MnAgNi2S8 in P2/m was studied in ML-DFT-r2SCAN, where its current spin polarization equals 67 %.
Within ML-r²SCAN+U+rVV10, RbNpCl6 in P-31c is found to have an E(VB) − E(VB−1) in the spin channel of the valence-band maximum of 0.036 eV.
rhombohedral Br₆RhTl in R-3 was studied in ML-DFT-r2SCAN, where its bandgap pressure coefficient α_P equals -6 meV/GPa.
monoclinic Mo₃Ti₄V₄ in C2/m was studied in ML-DFT-r2SCAN, where its minimum reflectance of the dip equals 52.6 %.
Within ML-r²SCAN with HSE06's shift, HfO₂-TiO₂-SiO₂ glass (33 mol% TiO₂ and 9 mol% SiO₂, balance HfO₂) (remark: a learned potential made the glass; this method failed a lab check) is found to have an index of refraction at 633 nm of 2.134.
Within ML-DFT-r2SCAN, monoclinic Ge₃HoNi₄SiTb₃ in Pm is found to have a ħω_p,min of 2.10 eV.
KSr2Cr2Cl11 in I4/mmm was studied in ML-r²SCAN+U shifted to the HSE06 gap, where its photovoltaic efficiency limit of a 0.5 μm film from direct optical transitions equals 0.3 %.
Sr4Ru2WO12 in R-3 was studied in ML-DFT-r2SCAN, where its total magnetic moment per atom equals 0.000 Bohr magnetons per atom.